Approximate values from a learned model for materials that may not exist

We ran ML-r²SCAN+rVV10 on trigonal SiO2(01-11) with an orthorhombic P(010) overlayer (remark: this method failed a lab check) and found that its work of separation is 0.40 J/m².